Estimated by a model fitted to DFT

{"compound": "cubic Sc2O3", "space_group": "Ia-3", "system": "Mg on Sc's site next to Mn on Sc's site", "method": "surrogate HSE06 hybrid DFT", "binding energy Eb ((Mg_Sc-Mn_Sc) (q = -3) from Mg_Sc (q = -1) + Mn_Sc (q = -2), isolated defects minus complex) [eV]": -0.38}
{"compound": "baddeleyite-type hafnia", "system": "hafnium-site boron adjacent to an interstitial chromium atom (B_Hf–Cr_i)", "method": "surrogate HSE06 hybrid DFT", "remark": "shallow levels aren't counted", "charge-state transition level (+/0) referenced to the VBM [eV]": 3.25}
{"compound": "bixbyite indium(III) oxide", "space_group": "#206", "system": "interstitial cobalt atom adjacent to the oxygen self-interstitial (Co_i–O_i)", "method": "ML-HSE06 hybrid DFT", "binding energy Eb (neutral pair from neutral constituents, isolated defects minus complex) [eV]": 1.71}
{"compound": "zinc-blende ZnTe", "space_group": "#216", "system": "vanadium diffusing interstitially, charge state 0", "method": "ML-predicted r2SCAN meta-GGA", "migration barrier [eV]": 0.99}
{"compound": "cassiterite (stannic oxide)", "system": "tin-site calcium adjacent to tin-site silicon (Ca_Sn–Si_Sn)", "method": "surrogate HSE06 hybrid DFT", "binding energy Eb (Fermi energy at the valence band edge, isolated defects minus complex) [eV]": 0.85}
{"compound": "beta-Ga2O3", "space_group": "C2/m", "system": "Li on Ga's site next to interstitial Cl", "method": "estimated HSE06 hybrid DFT", "binding energy Eb (Fermi energy at the conduction band edge, isolated defects minus complex) [eV]": 0.34}
{"compound": "zinc-blende boron arsenide", "space_group": "#216", "system": "molybdenum diffusing interstitially, charge state +2", "method": "estimated r2SCAN meta-GGA", "migration barrier [eV]": 2.34}
{"compound": "rhombohedral perovskite LAO", "system": "aluminum-site carbon adjacent to aluminum-site tungsten (C_Al–W_Al)", "method": "ML-predicted HSE06 hybrid DFT", "binding energy Eb (Fermi energy at mid-gap, isolated defects minus complex) [eV]": 0.29}